Surrogate-model predictions

{"compound": "baddeleyite (ZrO2)", "system": "In on the Zr sublattice directly beside H at an interstitial site", "method": "ML-estimated HSE06", "fixed-charge binding energy for In_Zr(-1) + H_i(+1) → In_Zr–H_i(0) [eV]": 0.46}
{"compound": "Hf0.5Zr0.5O2 in hafnia's polar orthorhombic form, with Hf and Zr in alternate (001) planes", "system": "O occupying one Hf site next to a single Ag atom replacing Hf", "method": "ML-estimated HSE06", "remark": "shallow levels aren't counted", "-1/-2 thermodynamic level (from VBM) [eV]": 1.76}
{"compound": "In0.5Ga0.5As, with In and Ga in alternate (001) planes (the real alloy is mostly random)", "system": "lanthanum substituting for gallium paired with tin in place of one indium atom", "method": "ML-estimated HSE06", "E_B (neutral) [eV]": 0.04}
{"compound": "monoclinic HfO2", "system": "nearest-neighbour configuration of the Si-on-Hf substitution and Mo on the Hf sublattice", "method": "ML-HSE06", "remark": "shallow levels aren't counted", "-1/-2 level relative to the VBM [eV]": 4.85}